Calculated results with some random noise added

approximate HSE06 predicts that Hf on Al's site next to Zr on Al's site in α-Al2O3 [R-3c] has an energy of the -1/-2 transition above the valence band top of 7.63 eV. approximate HSE06 predicts that the nearest-neighbour configuration of a single O atom replacing N and one Si atom in place of a host B atom in bulk hexagonal BN (remark: O_N–Si_B(-2) may not be converged) has a binding energy when E_F lies at the conduction band's bottom of 1.89 eV. approximate HSE06 predicts that the As_Si-C_i pair in silicon has an association energy for As_Si(+1) + C_i(-1) + e⁻ → As_Si–C_i(-1) of 0.92 eV. approximate r2SCAN predicts that the interstitial Ca atom, q = +2 in AlAs (zinc-blende) has a rate-limiting migration barrier (in all three dimensions) of 1.55 eV. approximate HSE06 predicts that the O vacancy as a nearest neighbour of substitutional Ca on the Y site in bixbyite Y2O3 has a +1/0 thermodynamic level (from VBM) of 3.17 eV. approximate HSE06 gives a complex of Ge on the Zr site and substitutional Hf on the Zr sublattice in baddeleyite (ZrO2) a binding energy (positive if they attract) (Ge_Zr(-2) + Hf_Zr(0) → Ge_Zr–Hf_Zr(-2)) of 0.03 eV. approximate r2SCAN predicts that B hopping via vacancies in C [Fd-3m] (diamond-cubic, on C's site, paired with a vacancy of C, charge -2, unpaired electrons: 1) has a migration barrier (in all three dimensions) of 3.82 eV. approximate HSE06 gives Ca on Hf's site next to S on O's site in monoclinic HfO2 an energy of the +2/0 transition below the conduction band bottom of 3.77 eV. approximate HSE06 predicts that Ge substituting for Si paired with Mg substituting for Si in 4H-SiC [P63mc] has a E(0/-1) − E_VBM of 0.85 eV. approximate HSE06 predicts that a V_In vacancy paired with the P vacancy in zinc-blende InP [F-43m] (remark: v_In(0) can rearrange into a lower defect; the host may rearrange around v_In(0); v_In can rearrange into a lower defect) has a E_B (neutral) of 3.46 eV. approximate HSE06 predicts that the Li_Al-Ti_Al complex in wurtzite AlN [P63mc] has a binding energy (positive if they attract) (Fermi level at mid-gap) of 1.53 eV. approximate HSE06 gives the F interstitial and a single B atom replacing Ge side by side in zinc-blende SiGe [F-43m] (an ordered alloy) (remark: B_Ge–F_i(0) can rearrange into a lower defect; B_Ge–F_i can rearrange into a lower defect) a position of the 0/-2 level above the VBM of 0.99 eV. approximate HSE06 predicts that W replacing an In atom beside substitutional Mg on the In sublattice in bixbyite In2O3 [Ia-3] has a binding energy (positive if they attract) (Mg_In(-1) + W_In(+3) → Mg_In–W_In(+2)) of 1.15 eV. approximate HSE06 predicts that Al on Zn's site next to a vacancy of Zn in zinc-blende ZnSe has an energy of the 0/-1 transition above the valence band top of -0.09 eV. approximate HSE06 predicts that the H interstitial and the V_Hf defect side by side in HfZrO4 [Pc] (an ordered alloy) (remark: v_Hf–H_i(-5) may not be converged; v_Hf can rearrange into a lower defect) has a binding energy of the -5 complex of 0.42 eV. approximate HSE06 gives Li on the Zn site paired with Mg on the Zn site in crystalline InGaZnO4, with Ga and Zn ordered in rows a binding energy (positive if they attract) (Fermi level at the valence band's top) of 0.09 eV.